ML estimates for materials that may not exist (not simulated directly)

With ML-r²SCAN+D3, we obtain for melt-quenched amorphous Te-Ge-As (26 at.% Ge and 15 at.% As, balance Te) (remark: a learned potential made the glass) an energy of formation per atom of 0.08 eV per atom.

Calculations on melt-quenched amorphous silicon scandium yttrium oxide (Sc/(Si+Sc+Y) = 0.19, Y/(Si+Sc+Y) = 0.16) with ML-r2SCAN meta-GGA (remark: a learned potential made the glass) yield an energy of formation per atom of -3.18 eV per atom.

With ML-r²SCAN+D3, we obtain for melt-quenched amorphous Se-S-Ge-Si (24 at.% S, 13 at.% Ge and 12 at.% Si, balance Se) (remark: a learned potential made the glass) an energy of formation per atom of -0.26 eV per atom.

Calculations on amorphous Sb71Mg29 oxynitride with 21% N with ML-r2SCAN meta-GGA (remark: a learned potential made the glass) yield an energy of formation per atom of -1.67 eV per atom.

With ML-r2SCAN meta-GGA, we obtain for amorphous Si40Ta36Sc14Nb10 oxide (remark: a learned potential made the glass) an energy of formation per atom of -3.00 eV per atom.

With ML-r²SCAN+D3, we obtain for melt-quenched amorphous Te-As-Ge-Si (20 at.% As, 18 at.% Ge and 10 at.% Si, balance Te) (remark: a learned potential made the glass) an energy of formation per atom of 0.07 eV per atom.

Calculations on melt-quenched amorphous silicon tantalum aluminum oxide (Ta/(Si+Ta+Al) = 0.23, Al/(Si+Ta+Al) = 0.14) with ML-r2SCAN meta-GGA (remark: a learned potential made the glass) yield an energy of formation per atom of -2.94 eV per atom.

Calculations on amorphous As54Ga46 with ML-r²SCAN+D3 (remark: a learned potential made the glass) yield an energy of formation per atom of -0.41 eV per atom.

Calculations on melt-quenched amorphous silicon scandium hafnium oxide (Sc/(Si+Sc+Hf) = 0.17, Hf/(Si+Sc+Hf) = 0.16) with ML-r2SCAN meta-GGA (remark: a learned potential made the glass) yield an energy of formation per atom of -3.08 eV per atom.

Calculations on melt-quenched amorphous silicon lanthanum titanium oxide (La/(Si+La+Ti) = 0.41, Ti/(Si+La+Ti) = 0.05) with ML-r2SCAN meta-GGA (remark: a learned potential made the glass) yield an energy of formation per atom of -3.30 eV per atom.

With ML-r2SCAN meta-GGA, we obtain for amorphous Si95La5 oxynitride with 22% N (remark: a learned potential made the glass) an energy of formation per atom of -2.46 eV per atom.

With ML-r²SCAN+D3, we obtain for amorphous As36Ga13S21Si30 (remark: a learned potential made the glass) an energy of formation per atom of -0.25 eV per atom.

Calculations on amorphous Si47Mg35Sr18 oxide with ML-r2SCAN meta-GGA (remark: a learned potential made the glass) yield an energy of formation per atom of -3.03 eV per atom.

Calculations on melt-quenched amorphous Te-Si-Ga-S (10 at.% Si, 9 at.% Ga and 4 at.% S, balance Te) with ML-r²SCAN+D3 (remark: a learned potential made the glass) yield an energy of formation per atom of -0.03 eV per atom.

With ML-r2SCAN meta-GGA, we obtain for amorphous Si88Ta7Sc5 oxynitride with 20% N (remark: a learned potential made the glass) an energy of formation per atom of -2.49 eV per atom.

With ML-r2SCAN meta-GGA, we obtain for amorphous Sc49Sb28Mg23 oxide (remark: a learned potential made the glass) an energy of formation per atom of -2.87 eV per atom.

With ML-r²SCAN+D3, we obtain for melt-quenched amorphous Se-Ta-Ge (19 at.% Ta and 18 at.% Ge, balance Se) (remark: a learned potential made the glass) an energy of formation per atom of -0.55 eV per atom.

Calculations on melt-quenched amorphous SiAlON (28.7 at.% Si, 8.1 at.% Al, 50.6 at.% O and 12.6 at.% N) with ML-r2SCAN meta-GGA (remark: a learned potential made the glass) yield an energy of formation per atom of -2.50 eV per atom.

Calculations on amorphous Ge34As13Te33Se20 with ML-r²SCAN+D3 (remark: a learned potential made the glass) yield an energy of formation per atom of 0.01 eV per atom.

With ML-r2SCAN meta-GGA, we obtain for melt-quenched amorphous SiYLaON (30.3 at.% Si, 4.9 at.% Y, 2.2 at.% La, 45 at.% O and 17.5 at.% N) (remark: a learned potential made the glass) an energy of formation per atom of -2.48 eV per atom.

Calculations on amorphous Mg42Ti36Se22 oxide with ML-r2SCAN meta-GGA (remark: a learned potential made the glass) yield an energy of formation per atom of -2.63 eV per atom.

With ML-r²SCAN+D3, we obtain for melt-quenched amorphous Te-Si-As (23 at.% Si and 6 at.% As, balance Te) (remark: a learned potential made the glass) an energy of formation per atom of 0.05 eV per atom.

Calculations on amorphous Si48Y48Sr4 oxynitride with 12% N with ML-r2SCAN meta-GGA (remark: a learned potential made the glass) yield an energy of formation per atom of -3.14 eV per atom.

Calculations on amorphous S17Si24Ga8Se51 with ML-r²SCAN+D3 (remark: a learned potential made the glass) yield an energy of formation per atom of -0.43 eV per atom.